Rough figures, taken from calculations and perturbed at random

Q: What does approximate r²SCAN give for Ni migration by the interstitial mechanism in YOF in R-3m (rhombohedral, charge +2, unpaired electrons: 2) (remark: In r2SCAN the search met a form with two or more host atoms on other elements' sites, 2.5 eV under the path's top)?
A: The migration barrier within the (0 0 1) plane is 2.85 eV.

Task: estimate the approximate r²SCAN result for C migration by the interstitial mechanism in Y2O3 in Ia-3 (bixbyite, charge -2).
Answer: migration barrier along [0 1 0] 2.14 eV

Task: estimate the approximate r²SCAN result for Zn migration by the interstitial mechanism in BeO in P63mc (wurtzite, charge +2).
Answer: migration barrier within the (0 0 1) plane 0.68 eV

Task: estimate the approximate r²SCAN result for diffusion of interstitial vanadium in rutile SnO2 (q=+4, unpaired electrons: 1).
Answer: migration barrier along [0 0 1] 1.03 eV

Task: estimate the approximate r²SCAN result for diffusion of the Mn_Co-v_Co complex in hcp Co.
Answer: energy barrier for three-dimensional migration 0.7 eV

Q: What does approximate r²SCAN give for diffusion of interstitial Cl in zircon-type ZrSiO4 (q=+1)?
A: The migration barrier along [0 0 1] is 0.24 eV.

Task: estimate the approximate r²SCAN result for diffusion of the Al_Ca-v_Ca complex in fluorite-type CaF2 (q=-1).
Answer: energy barrier for three-dimensional migration 1.66 eV

Task: estimate the approximate HSE06 result for diffusion of interstitial O in zinc-blende GaP (q=0).
Answer: energy barrier for three-dimensional migration 2.06 eV

Q: What does approximate r²SCAN give for diffusion of interstitial F in zinc-blende GaSb (q=-1)?
A: The energy barrier for three-dimensional migration is 0.66 eV.

Task: estimate the approximate r²SCAN result for Ca migration by the interstitial mechanism in BN in F-43m (zinc-blende, charge +2) (remark: In r2SCAN a form with the displaced host atom further from the guest, or the host further rearranged, lies up to 0.3 eV below the lowest compact form).
Answer: energy barrier for three-dimensional migration 2.29 eV

Q: What does approximate r²SCAN give for diffusion of interstitial Fe in α-quartz GeO2 (q=+2, unpaired electrons: 4)?
A: The migration barrier along [0 0 1] is 0.64 eV.

Task: estimate the approximate r²SCAN result for diffusion of the P_N-v_N complex in β-Si3N4 (q=+1) (remark: At the highest saddle the closed shell isn't the lowest electronic state).
Answer: migration barrier along [0 0 1] 4.85 eV

Task: estimate the approximate r²SCAN result for Hf migration by the interstitial mechanism in ZnS in F-43m (zinc-blende, charge +2).
Answer: energy barrier for three-dimensional migration 0.93 eV

Q: What does approximate r²SCAN give for diffusion of the Cu_Ti-v_Ti complex in rock-salt TiC (remark: The search reached its limit of time before it had tried every likely hop, so a lower path is likelier than usual; The C atoms round a vacancy of Ti can bond to each other in many ways, of which a search meets only some)?
A: The energy barrier for three-dimensional migration is 5.51 eV.